# Approximate values from a learned model (not first-principles results)

Crystal, Symmetry, Case, Functional, Remark, Result
Ga3V, P4_2/mnm, (1 1 1) face, ML-r²SCAN, -, work function 4.31 eV
AlGaSb2(001) covered by Ta2C, -, -, ML-r²SCAN, -, interface energy 1.42 J/m²
AlN(000-1) covered by V3Sb, -, -, ML-r2SCAN with HSE06 band edges, this method failed a lab check, electron barrier 2.16 eV
PtZr2P3O12, R-3c, -, ML-r2SCAN+U, -, predicted band gap 0.15 eV
La5In18Ge5Ir3Pd3, I-4, -, ML-HSE06, -, predicted band gap 0.00 eV
wurtz-stannite AgCd2GaS4(100) with a tetragonal MgF2(110) overlayer, -, -, ML-r2SCAN+rVV10, this method failed a lab check, work of separation 0.45 J/m²
amorphous GaGeP (atomic ratio Ga:Ge:P = 46:14:40), -, -, ML-r2SCAN+rVV10, a learned potential made the glass, Young's modulus 84 GPa
MgAgP, F-43m, -, ML-PBEsol, -, predicted band gap 0.04 eV
potassium tin iodide, P4/mbm, "(1 1 0) face, from the bulk band edges", ML-HSE06, -, ionization potential 4.62 eV
F in Cu at 500 K, -, -, ML-r²SCAN, -, free energy of segregation to grain boundaries -0.97 eV
"CdS1−xTex (x = 0.625)/CdTe heterojunction, (001) orientation, at the in-plane lattice constant of In0.75Ga0.25Sb", -, -, ML-HSE06+SOC, this method failed a lab check, electron barrier from the first layer into the second 0.35 eV
CdS0.5Se0.5/Hg0.25Cd0.75S on MgS0.125Se0.875(001), -, -, ML-HSE06+SOC, this method failed a lab check, hole barrier from the first layer into the second 0.15 eV